Estimated by a model fitted to DFT

C2/m Ga2O3(100) on Fm-3m SrTe(100); ML-predicted r2SCAN+rVV10; work of separation: 0.47 J/m²